Estimates, from a fitted model

# ML-estimated band gap [electron volts]
LuMoO₄I = 2.2
Ni₀.₅₂Fe₀.₄₈Al₂O₄ = 3.0
KAl₀.₈Te₁.₂O₆ = 3.6
ZnZr(BiO3)2 [R-3] = 2.9
HoSCl = 3.7
Cd(ClO₃)₂ = 6.6
Bi₀.₂₃Sb₁.₇₇Te₃ = 0.21
Ga₃S₂Se = 2.4
SbBi₃S₆ = 1.3
Ba6Ti3Tl2O9F8 = 3.4
K₂Ti₀.₉Si₀.₁Cl₆ = 2.4
AgCl₂ = 2.3
BaGeCdSe₄ = 2.6
Na₂Ga₂GeSe₆ = 2.6
ZnOAs₀.₀₀₂₄P₀.₀₇₇₆ = 3.2
Ba₃Sn₀.₃Bi₂.₇Se₈ = 0.9
Cd₀.₇₄Mg₀.₂₆S = 3.0
Rb8SiS6 = 3.1
LiLaCr2O8 = 2.5
Ca₂.₉Yb₀.₁CuIr₂O₉ = 0.32
Ca₀.₉Sr₀.₁B₂S₄ = 3.6
MgGe₀.₃Si₀.₇N₂ = 4.9
monoclinic Ga₁.₈₄In₀.₁₆O₃ [No. 9] = 4.6
Li₁.₁₅Fe₀.₉₆Ti₀.₈₅O₄ = 2.0